Machine-learning estimates, not calculations

Hf3Ge2(100) [P4/mbm] grown on Ba2OTe(001) [P4/nmm]; ML-predicted r²SCAN+rVV10 (remark: this method failed a lab check: work of separation); interfacial work of separation 1.15 J/m^2